Machine-learning estimates, not calculations

alpha-Al2O3 in R-3c, In on the Al site beside a Be atom occupying an Al site by estimated HSE06 → binding energy of the complex formed via Be_Al(-1) + In_Al(-2) → Be_Al–In_Al(-3) -0.38 eV